Estimates, from a fitted model

Columns: ML-estimated Debye temperature [kelvins]; ML-estimated bulk modulus [gigapascals]
Si2MnPt2 (space group P21/m): 300 187
Mn2Lu2BaO7: 400 140
Sr2MnFe2P2O2: 340 85
HoSb12Ru4: 260 102
SnNi2Ta: 220 174
Na0.22Tl0.78NdTe2: 150 29.9
Sn4NaAs3O12: 330 58
Ca3ZnPtO6: 440 142
Hf0.63Mo1.37P: 410 221
NiSmBaS4: 270 56
RuIn5La: 240 74
Fe2RbP2 (space group #139): 330 49.6
LuNi2Ge2: 300 131
TaAlFe2: 520 207
Ba2Nb3(AsO)2: 280 96
In4Ir2Sc5: 280 102